| Crystal | Space group | System | Theory | Remark | Result |
|---|---|---|---|---|---|
| (310) Pd8AuAl surface | P4/m, No. 83 | - | ML-DFT-LDA | - | WF 5.35 eV |
| Sr10InPb8Au4 | P4/mmm, No. 123 | - | ML-r²SCAN | - | mean linear CTE at 300 K 19.5 ×10⁻⁶ K⁻¹ |
| strontium germanate/sodium antimonate heterojunction, coherently strained to (001)-oriented La0.5Y0.5AlO3 | - | - | an ML model of a dielectric-dependent hybrid with spin–orbit coupling | this method failed a lab check | valence band offset E_v(SrGeO3) − E_v(NaSbO3) 1.08 eV |
| Nb2HfNi4Ge2Si2 | Immm | - | ML-r²SCAN | - | plasma energy ħω_p 2.14 eV |
| Fe2Al2Si3 | Cmcm | (001) surface | ML-r²SCAN | - | γ_surf 1.69 J/m2 |
| β-Al0.5Ga1.5O3/β-Al1.25Ga0.75O3 on β-Ga2O3(−201) | - | - | an ML model of a dielectric-dependent hybrid with spin–orbit coupling | this method failed a lab check | valence band offset E_v(β-Al0.5Ga1.5O3) − E_v(β-Al1.25Ga0.75O3) 0.25 eV |
| AgAlSiSe4 | R-3, No. 148 | - | ML-r²SCAN+rVV10 | - | shear modulus μ 14.0 GPa |
| MgSc3Nb2Sn2Sb2 | C2/m, No. 12 | - | ML-r²SCAN | - | K_0 88 GPa |
| Ba3Sr8Ca4O15 | I4/m, No. 87 | - | ML-r²SCAN | - | ε(0) 23.4 |
| (001) ordered Hf0.5Zr0.5SiO4 surface | I-4m2, No. 119 | from the bulk band edges | ML-r²SCAN | - | ionization potential (IP) 8.25 eV |
| Ti3MoN4 | P63/mmc | (21-30) surface | ML-r²SCAN | - | WF 3.42 eV |
| Pm-3m VIr3(110) on Fm-3m VH2(111) | - | - | ML-r²SCAN+rVV10 | this method failed a lab check | work of separation per unit area 3.59 J/m2 |
| Sc17Zn15Cu3Os | P63/mmc, No. 194 | - | ML-r²SCAN | - | plasma energy ħω_p 1.94 eV |
| Y2GaCrO6 | P21/c | (11-3) surface, from the bulk band edges | ML-HSE | - | ionization potential (IP) 6.78 eV |
| KGe3O9 | C2/m, No. 12 | - | ML-r²SCAN+U | - | hole eff. mass 6.7 m_e |
| YPb3/aluminum nitride (000-1) contact | - | - | ML-r²SCAN with HSE06 band edges | this method failed a lab check | E_c − E_F at the interface 2.40 eV |
| VNi2Ga/zinc selenide (110) contact | - | - | ML-r²SCAN | - | interface energy 0.86 J/m2 |
| TeSO | Pbca, No. 61 | H interstitial (H_i) | ML-HSE | further charges may be stable | trap level E_t − E_v (0/-1) 1.73 eV |
| LuIn3Ge2O8 | P2/m, No. 10 | - | ML-HSE | - | ε_inf 4.28 |
| AuLu electrode on a-Al2O3 | - | - | ML-r²SCAN | a learned potential made the glass; this method failed a lab check | effective work function (EWF) 3.51 eV |
| LiY2IrO6 | P21/c, No. 14 | - | ML-r²SCANh | without LO-TO splitting | maximum zone-center phonon frequency (no LO-TO splitting) 706 cm^-1 |
| InAsSb (Sb fraction 0.125)/InAsP (P fraction 0.5625) heterojunction, coherently strained to (110)-oriented InP0.8125Sb0.1875 | - | - | ML-HSE06 with spin–orbit coupling | this method failed a lab check | valence band offset E_v(InAs0.875Sb0.125) − E_v(InAs0.4375P0.5625) 0.48 eV |
| a-La0.5Ge0.5Se1.5N0.17 on a gallium nitride substrate | - | - | ML-r²SCAN with hybrid band edges | a learned potential made the glass; this method failed a lab check | conduction band discontinuity (La0.5Ge0.5Se1.5N0.17 minus GaN) 0.87 eV |
| (116) SrPd2Al9 surface | I41/amd, No. 141 | - | ML-r²SCAN | - | γ_surf 0.94 J/m2 |
| I4/mcm TlInSe2(211) on P2/c ZnWO4(010) | - | - | ML-r²SCAN+rVV10 | this method failed a lab check | work of separation per unit area 0.41 J/m2 |
| Ba0.5Ca0.5SnO3/silver tantalate heterojunction, coherently strained to (001)-oriented PbSnO3 | - | - | an ML model of a dielectric-dependent hybrid with spin–orbit coupling | this method failed a lab check | conduction band offset E_c(AgTaO3) − E_c(Ba0.5Ca0.5SnO3) 0.44 eV |
| MnFeP2 | Pmc21 | (001) surface | ML-r²SCAN+rVV10 | - | γ_surf 1.88 J/m2 |
| Pt5Mn3 | P4/mmm, No. 123 | - | ML-r²SCAN | - | estimated band gap 0.00 eV |
| germanium monosulfide (100) [Pnma]/KAs(001) [P212121] | - | - | ML-r²SCAN+rVV10 with HSE06 band edges | - | valence band offset E_v(GeS) − E_v(KAs) -1.22 eV |
| (001) CaZrNbIr2 surface | I-4m2, No. 119 | - | ML-RPBE | - | energy of adsorption of OH (GGA-RPBE) -1.68 eV |
| V4As2NbS | P2/m, No. 10 | - | ML-r²SCAN | - | K_0 129 GPa |
| amorphous 39.9Nb2O5-60.1SrO (mol%) | - | - | ML-r²SCAN+rVV10 | a learned potential made the glass | formation energy per atom -3.09 eV/atom |